Approximate values: calculated results with some random noise added.

We consider S substituting for Si in plane 2 (site 1, 4 Si neighbors) at the a-Ti0.50Si0.50/Si interface, sample 14, for which the approximate r²SCAN (Ansatz, on VASP's structure, k points: 4) shift of the electron barrier is about -0.14 eV.
Method: approximate r²SCAN with HSE06 band edges; property: electron barrier; structure: the Si(100)–VSi2 interface, with Mo segregated at the interface (remark: this method failed its lab check); value: 0.5 eV.
For the Al-Al pair (Al_{Hf}–Al_{Hf}) in ordered Hf0.5Zr0.5O2 (#7, ordered alloy phase) (remark: the host may rearrange around Al_Hf–Al_Hf(0)), the metastable transition level above valence band (0/-1) at the approximate r2SCAN level of theory is 0.3 eV.
For the migration barrier (in all three dimensions) of migration of the N interstitial in ZnTe (charge state -1) (remark: The final single points moved r2SCAN's barrier by +0.13 eV, so it depends on the k-points, or on which electronic state a run finds), approximate HSE06 yields about 0.9 eV.
Going by approximate r2SCAN, the segregation energy per defect for a Σ17(530) grain boundary in Cu with S for its tight atom should be -1.02 eV.
Turning to a vertical PtTe2/W0.75Mo0.25Te2 heterostructure of monolayers (remark: this method failed a lab check: barrier for holes), the approximate r²SCAN+rVV10 with HSE06 band edges hole barrier from the lower sheet into the upper amounts to about -0.36 eV.
What does approximate r2SCAN give for the upper bound on the migration barrier (in all three dimensions) of diffusion of Hf-site Si via Hf vacancies in monoclinic HfO2 (#14, charge state -4)? 4.99 eV.
The table lists the approximate HSE06 metastable transition level above valence band (-2/-3) for the Sr-La pair (Sr_{Zr}–La_{Zr}) in m-ZrO2 as about 1.64 eV.
